# A fitted model's guesses for possibly hypothetical materials (not calculations)

We ran ML-r²SCAN on Ag₇MgAl₇RuF₃₂ [P1] and found that its cohesive energy is 4.6 eV/atom.
We ran ML-r²SCAN on In2GaP3 [I-4m2] and found that its cohesive energy is 3.4 eV/atom.